Predictions of a model fitted to DFT for real and hypothetical materials (not calculations).

Calculations on the Zn₅Ge(010) surface in Cmmm, No. 65 with ML-r2SCAN meta-GGA yield a specific surface energy of 0.55 J m-2. Calculations on the InZr₂N₃(0001) surface in P-3m1, No. 164 with ML-r2SCAN meta-GGA yield a specific surface energy of 0.21 J m-2.